LaMg9Ta3N12 in P-43m by an ML model of an optimally tuned hybrid → estimated band gap 4.1 eV
ZrMnSb in P-62m by ML-r2SCAN, quasi-harmonic to first order → mean linear thermal expansion coefficient at 300 K from r2SCAN 13 10⁻⁶/K
MgSi7C7 in P3m1, (01-11) facet, from the bulk band edges by ML-DFT (r2SCAN) → E_vac − E_VBM 5.1 eV
ZnO (0001) covered by NbO by ML-r2SCAN with HSE06 band edges (remark: this method failed a lab check) → n-type Schottky barrier height -0.5 eV
LaPd2Bi2 in P21/m, (1 0 -2) facet by ML-r2SCAN+rVV10 → work function φ 3.8 eV
R-3m NaRhO2(10-14) on I4/mmm TiAl3(001) by ML-r2SCAN+rVV10 (remark: this method failed a lab check) → work of interfacial separation 3.3 J/m^2
rocksaline MgMoN2 (10-12)/cubic GaSb (110) heterojunction by ML-r2SCAN+rVV10 with HSE06 band edges → E_v(MgMoN2) - E_v(GaSb) 0.1 eV
Tb3Fe4Sn4 in Immm, (0 0 1) facet by ML-DFT (r2SCAN) → work function φ 3.6 eV
La4Eu3Co6C8 in P-6m2 by ML-PBEsol with spin–orbit coupling → ρ(300 K) 108 μΩ·cm
Al0.5Ga0.5As0.125Sb0.875/Al0.625Ga0.375As0.25Sb0.75 heterojunction grown on InP(001) by ML-HSE06 with spin–orbit coupling (remark: this method failed a lab check) → E_c(Al0.625Ga0.375As0.25Sb0.75) - E_c(Al0.5Ga0.5As0.125Sb0.875) 0.0 eV
amorphous Si86Al14 oxynitride with 49% N by ML-DFT (r2SCAN) (remark: a learned potential made the glass) → ε_s 6.7
ZrAuCuSi2 in I-4m2 by ML-DFT (r2SCAN) → Drude plasma frequency 3.7 eV